Crystal, Space group, System, Method, Remark, Result
Ti2Os3O10 (titanium osmium oxide), Cmmm, (100) surface, an ML model of the study of adsorption in HSE06+D4 (starting from r²SCAN's structures), -, adsorption energy of H2O by HSE06+D4 -1.30 eV
Pm-3m MgAg(110) on Fddd Ag2SO4(001), -, -, ML-r²SCAN+rVV10, this method failed a lab check, work of separation 1.59 J/m²
RuO2 on AlP(001), -, -, ML-DFT (r2SCAN), -, interface energy -4.04 J/m²
glassy hafnium zirconium aluminum oxynitride (Hf0.42Zr0.32Al0.26O0.896N0.649), -, -, ML-r²SCAN with HSE06's shift, a learned potential made the glass; this method failed a lab check, estimated Tauc gap 3.42 eV
NaYb3V6P2C2, Immm, (102) surface, ML-DFT (r2SCAN), -, work function 3.25 eV
intermetallic ScAl6Ru7, R-3, (10-11) surface, ML-DFT (r2SCAN), -, work function 4.29 eV
ThNi2 (10-11) on an AuZn (110) substrate, -, -, ML-r²SCAN+rVV10, this method failed a lab check, work of separation 2.80 J/m²
RbKLiAlF6, Pnma, -, ML-DFT (r2SCAN), -, estimated band gap 7.71 eV